This document contains no calculations or measurements, only machine-learned estimates of what each named method would give. Some random noise has been added.

For a dopant-vacancy complex of composition Zn2V in Si (Fd-3m) after capturing an interstitial Au atom, the trapping energy (energy released when the neutral cluster binds one more neutral interstitial) expected from estimated HSE06 is 4.7 eV.
In the case of one Sb atom in place of a host Si atom at the interface between La3In and SiGe(110) (remark: an idealized interface), the dopant segregation energy from estimated r2SCAN is about -1.29 eV.
The value we adopt for the estimated r2SCAN minimum segregation energy (interface minus semiconductor interior, at the most favourable site) of Zr3In on Si(001) with Hf at an interstitial site at the interface (remark: an idealized interface) is about -3.2 eV.
According to estimated HSE06, the complex binding energy (sum of the two neutral formation energies minus that of the neutral pair) for the nearest-neighbour pair of the Au_i defect and Re on the Si sublattice in SiGe, ordered as zinc blende (the real alloy is random) equals 0.8 eV.
The estimated HSE06 functional places the stepwise interstitial binding energy for Si containing an extra Hf atom between lattice sites attached to a vacancy whose nearest neighbours include four Se (remark: all defects neutral) at 1.2 eV.
Entry for a pair of adjacent defects in monolayer WSe2 comprising the Cu adatom and one Pt atom adsorbed on the sheet: estimated HSE06 defect binding energy (pair and separate parts all uncharged, positive means bound) = about 1.0 eV.
For the nearest-neighbour configuration of the B interstitial and the Pd_Si substitutional defect in SiGe, ordered as zinc blende (the real alloy is random) (remark: all defects neutral), the pairwise binding energy at the estimated HSE06 level of theory is 2.9 eV.
The estimated r2SCAN functional places the energy of segregation (dopant at the optimal interface site minus dopant in the semiconductor) for the Al-on-Si substitution at the GdSi/Si(110) interface (remark: an idealized interface) at -0.8 eV.
